Rough figures, taken from calculations and perturbed at random

{"compound": "aluminum oxide (Al₂O₃)", "space_group": "R3̄c, rhombohedral", "system": "Ptᵢ migration, corundum, q = 0", "method": "approximate DFT (r2SCAN)", "remark": "r2SCAN's barrier changed by +0.32 eV from the smaller supercell to the larger, so it may not be converged in the cell's size", "migration barrier (in all three dimensions) [eV]": 1.27}
{"compound": "germanium (Ge)", "system": "vacancy-mediated As diffusion on the Ge sublattice, q = -2, unpaired electrons: 1", "method": "approximate DFT (r2SCAN)", "remark": "At the lowest form or the saddle a carrier is only weakly bound, and spreads over much of the supercell; The program warned of excitonic_instability at the lowest form or on the highest hop, so an electronic state may not be the lowest", "migration barrier (in all three dimensions) [eV]": 0.68}
{"compound": "zirconium nitride (ZrN)", "space_group": "Fm3̄m, cubic", "system": "vacancy-mediated Sn diffusion on the Zr sublattice, rock-salt", "method": "approximate DFT (r2SCAN)", "migration barrier (in all three dimensions) [eV]": 4.68}
{"compound": "WSe2", "space_group": "P63/mmc", "system": "Si migration by the interstitial mechanism, bulk 2H, charge 0", "method": "approximate hybrid DFT (HSE06)", "migration barrier (within the (0 0 1) plane) [eV]": 1.5}
{"compound": "gallium arsenide (GaAs)", "system": "Bᵢ migration, q = +1", "method": "approximate DFT (r2SCAN)", "migration barrier (in all three dimensions) [eV]": 0.9}
{"compound": "boron nitride (BN)", "space_group": "F4̄3m, cubic", "system": "vacancy-mediated As diffusion on the N sublattice, zinc-blende, q = +1", "method": "approximate DFT (r2SCAN)", "migration barrier (in all three dimensions) [eV]": 7.63}
{"compound": "aluminum nitride (AlN)", "system": "vacancy-mediated Zr diffusion on the Al sublattice, q = -2", "method": "approximate hybrid DFT (HSE06)", "migration barrier (in all three dimensions) [eV]": 2.15}
{"compound": "boron arsenide (BAs)", "space_group": "F4̄3m, cubic", "system": "Alᵢ migration, zinc-blende, q = +3", "method": "approximate DFT (r2SCAN)", "migration barrier (in all three dimensions) [eV]": 1.5}